Predictions of a model fitted to DFT for possibly hypothetical materials (not calculations)

Crystal; Symmetry; Case; Theory; Surface energy [J/m²]
Ba2NbCl3O12; P42/mnm; (100) surface; ML-r²SCAN; 0.26